Properties predicted by machine learning for materials that may not exist:

We ran an ML model of the study of a defect (r2SCAN, against HSE06's band edges) on Ni on Y's site in Y2S3 (Fddd) (remark: further charges may be stable) and found that its defect formation energy at mid-gap under the most favorable growth conditions is 1.73 eV.

When N substituting for O (N_O) in monoclinic SrCa5O6 (C2/m) is calculated with ML-HSE06 (remark: further charges may be stable), the acceptor level (0/-) above Ev is 2.51 eV.

When monoclinic RaSr5O6 (C2/m) (at a temperature of 300 K) is calculated with ML-r2SCAN, the phonon thermal conductivity of the isotopically pure crystal is 3.3 W/(m·K).

We ran ML-r2SCAN+rVV10 on the (2 1 0) facet of cubic Ag2MnV3Se8 (P213) and found that its E_surf is 0.64 J/m².

We ran ML-r2SCAN+rVV10 on Bi(0001)/fluorite-type CeO2(111) (remark: this method failed a lab check) and found that its ideal work of separation (W_sep) is 0.38 J/m².

We ran an ML model of a learned potential on a-Al0.48Si0.43Sr0.06Mg0.03O1.67 and found that its ρ is 2.65 g/cc.

When the Ba0.5Pb0.5ZrO3/K0.5Na0.5NbO3 interface (substrate: Ba0.5Sr0.5Hf0.75Sn0.25O3(001)) is calculated with an ML model of a dielectric-dependent hybrid with spin–orbit coupling (remark: this method failed a lab check), the conduction-band offset (K0.5Na0.5NbO3 minus Ba0.5Pb0.5ZrO3) is -1.81 eV.

We ran ML-r2SCAN on orthorhombic Cu8AuZn4 (Pmm2) and found that its E_form is -0.06 eV/atom.

When monoclinic RbNaV2O6 (C2/c) is calculated with ML-r2SCAN, the ion-clamped dielectric constant (r²SCAN) is 3.04.

When trigonal Li3ScO3 (P-31m) is calculated with ML-r2SCAN (remark: without LO-TO splitting), the top zone-centre optical mode is 652 cm-1.

When orthorhombic SrAu3Al3 (Pmmn) is calculated with ML-r2SCAN, the electron-phonon resistivity at 300 K is 21.9 μΩ cm.

When rhombohedral Na3Sr8Re6O24 (R3) is calculated with ML-r2SCAN, the orientation-averaged linear expansion coefficient α(300 K) is 9.5 ×10⁻⁶ K⁻¹.

We ran ML-r2SCAN on crystalline HfWC2/a-ZrO2 (remark: a learned potential made the glass) and found that its work of separation with slabs frozen at the interface geometry is 2.20 J/m².

When orthorhombic Zr6Sn3AuSe11 (P21212) is calculated with ML-HSE06, the estimated band gap is 0.00 eV.

When orthorhombic Zn2InO2(BO3) (Pbam) is calculated with ML-HSE06, the estimated band gap is 3.62 eV.

When cubic NaBa2ClO6 (Fm-3m) is calculated with ML-r2SCAN, the low-frequency dielectric constant is 12.0.

When a-Hf0.6Si0.2B0.2O1.9 is calculated with ML-r2SCAN+rVV10 (remark: a learned potential made the glass), the Young's modulus is 107 GPa.

When the (3 1 1) facet of monoclinic Ti2Ta3Rh (C2/m) is calculated with ML-RPBE, the nitrogen adsorption energy calculated with the RPBE functional is -2.77 eV.

We ran ML-r2SCAN with HSE06 band edges on Ta5Si3 on BAs(001) (remark: this method failed a lab check) and found that its Schottky barrier Φn is 1.24 eV.

We ran ML-r2SCAN+rVV10 with HSE06 band edges on Ir(111)/spinel-type MgGa2O4(001) and found that its Schottky barrier Φn is 2.08 eV.

When the In0.6875Ga0.3125As0.6875Sb0.3125/In0.6875Al0.3125As interface (substrate: AlSb(001)) is calculated with ML-HSE06 with spin–orbit coupling (remark: this method failed a lab check), the valence-band offset (In0.6875Ga0.3125As0.6875Sb0.3125 minus In0.6875Al0.3125As) is 0.30 eV.

When monoclinic CaTi4Nb2N8 (Cm) is calculated with ML-r2SCAN, quasi-harmonic to first order, the mean linear thermal expansion coefficient at 300 K from r2SCAN is 8.2 ×10⁻⁶ K⁻¹.

When bilayer Ta3IrSe8 is calculated with ML-r2SCAN+rVV10 (remark: this method failed a lab check), the interfacial work of separation is 0.342 J/m².

We ran ML-r2SCAN on Zn5Se4S (Cmc21) (temperature: 300) and found that its κL (avg., isotopically pure, 300 K, r2SCAN-BTE) is 14.8 W/(m·K).

We ran ML-r2SCAN on tetragonal Ho2Si3Ni4P3 (I4mm) and found that its E_form is -0.89 eV/atom.

We ran ML-r2SCAN on the (1 0 2) facet of tetragonal Cu2MgGeTe4 (I-42m) and found that its ionization potential (IP) is 5.13 eV.

We ran ML-r2SCAN on SrPrCuSe3 (Pnma) and found that its bulk elastic modulus is 49.8 GPa.

We ran ML-r2SCAN+rVV10 with HSE06 band edges on a D022 NbGa3(001)/tetragonal Sr3Ti2O7(001) stack (remark: this method failed a lab check) and found that its Schottky barrier Φn is 0.09 eV.

We ran ML-r2SCAN with HSE06 band edges on a missing In atom (v_In) in triclinic GdInTeO6 (P-1) (remark: further charges may be stable) and found that its donor level (+/0) above Ev is 1.45 eV.

When a-Ge23Sb9Se18Te50 is calculated with ML-r2SCAN with HSE06's shift (remark: a learned potential made the glass; this method failed a lab check), the estimated Tauc gap is 0.75 eV.

When monoclinic Mg2ScTaO6 (P21/c) is calculated with ML-r2SCANh (remark: without LO-TO splitting), the top zone-centre optical mode is 828 cm-1.

When cubic PaHfTc2 (Fm-3m) is calculated with ML-r2SCAN+rVV10, the ωp is 5.73 eV.